Neural-network predictions (not calculations):

According to ML-r²SCAN, V<sub>S</sub><sup>0</sup> in Ag<sub>2</sub>GeTe<sub>2</sub>S (Imm2) (μ_S at the S-rich limit) has an energy of formation of 1.44 eV.
At the ML-r²SCAN level, a neutral La vacancy in LaPd3Zn2 (P6/mmm) (La-rich) shows an energy of formation of 3.56 eV.